{"formula": "Zr2InBO8", "sg": "P23", "xc": "ML-r2SCAN+U", "modulus of elasticity in shear [GPa]": 46.9}